BiMn3Cr4O12 (Im-3) was studied in ML-r2SCAN, where its ferromagnetic stabilization energy relative to the lowest competing magnetic order equals -26 meV per magnetic atom. Pb2Pt4AlSn3 (Fm-3m) was studied in ML-r2SCAN, where its visible light transmittance of a 10 nm film equals 26.8 %. Mg3TaCrSb (P3m1) was studied in ML-r2SCAN (remark: probably metallic, and in good metals electrons carry most of the heat), where its minimum lattice thermal conductivity equals 0.746 W m-1 K-1. Within ML-r²SCAN + SOC, Sr4BaF10 (I4/m) is found to have a VB spin-splitting coefficient α of 0.0000 eV Å.